We used a machine-learned model to estimate what the named method would give for every value below; these are not calculations or measurements. Some random noise has been added.

For the Nb(110)-on-YF3(010) (β-YF3 structure) interface carrying 1/3 ML of S (remark: this method failed a lab check: a work of adhesion's change between two substrates), the work of separation after relaxation at the ML-r²SCAN+rVV10 level of theory is about 0.7 J/m2.
For reference, the ML-r²SCAN energy of segregation (dopant at the optimal interface site minus dopant in the semiconductor) for one Fe atom in an interstitial position at the interface of Ga on Si(100) (remark: an idealized interface) is -1.6 eV.
For the pair binding energy of the product of one Nb atom adsorbed on the sheet falling into a single Se vacancy in single-layer MoSe2 (remark: all defects neutral), ML-HSE06 yields 2.9 eV.
ML-r²SCAN+rVV10 relaxed work of separation (impurity left on the energetically preferred surface) for Zn(0001)/Ta2C(01-12) (anti-CdI2 structure) with 2.2e14 atoms/cm² of Cl between film and substrate (remark: this method has passed no lab check, and failed one on pairs that react): 1.9 J/m2.
With ML-HSE06, the binding energy (positive if they attract) (between neutral defects) for O substituting for N adjacent to Cr substituting for Al in wurtzite AlN (#186) is 1.0 eV.
The relaxed interfacial work of separation for the Cu(001)/V2C(111) (ζ-Fe2N structure) boundary decorated with O at 13.5 atoms per nm² (remark: not checked against measurements), according to ML-r²SCAN, is 1.05 J/m2.
Density functional theory with ML-HSE06 puts the Eb for neutral pair from neutral constituents (energy cost of separating the pair) for Li on Ti's site next to Te on O's site in rutile TiO2 (P42/mnm) at 4.88 eV.
Note on ZnO(10-10) (wurtzite structure) coated with Os(0001), with N at 9.9 atoms per nm² at the boundary (remark: this method failed a lab check: a work of adhesion's change between two substrates): relaxed adhesion energy (work per area to split the interface, minimized over which surface keeps the impurity) with ML-r²SCAN+rVV10 is 0.86 J/m2.
